Neural-network predictions for real and hypothetical materials.

SnAg₂Cu₄Ti₈Y₄ (Cmce)
functional: ML-r2SCAN+rVV10
estimated band gap: 0.0 eV

Nb₄Sr₃O₁₂ (Im3̄m)
functional: ML-r2SCAN+rVV10
estimated band gap: 0.0 eV

Ni₃Be₂P (R3̄m)
functional: ML-r²SCAN
estimated band gap: 0.0 eV

ZnGeSbAs (Cc)
functional: ML-r2SCAN+rVV10
estimated band gap: 0.3 eV

KTlPbO2 (C2/m)
functional: ML-r2SCAN+rVV10
estimated band gap: 1.5 eV

C18H14N2O4 (P-1)
functional: ML-r2SCAN+rVV10
estimated band gap: 2.5 eV

InS₃ (Im3̄m)
functional: ML-r2SCAN+rVV10
estimated band gap: 0.0 eV

SnH3Br (Cmc21)
functional: ML-r2SCAN+rVV10
estimated band gap: 3.3 eV